I-42d SiO2(100) with a P-43m Cu3NbS4(110) overlayer, coincidence cell 2; ML-r2SCAN+rVV10 with HSE06 band edges; VBM of the film relative to the substrate: 3.5 eV
Nb-terminated aluminium diboride-structured NbB2(0001) covered by CuPd(110); ML-r2SCAN+rVV10 (remark: this method failed a lab check); ideal work of separation: 4.8 J/m²